Approximate values from a learned model for materials that may not exist:

When a Sr4RhSbO8(1 1 0) slab (Cmmm) (from the bulk band edges) is calculated with ML-r2SCAN, the ionisation energy is 3.2 eV.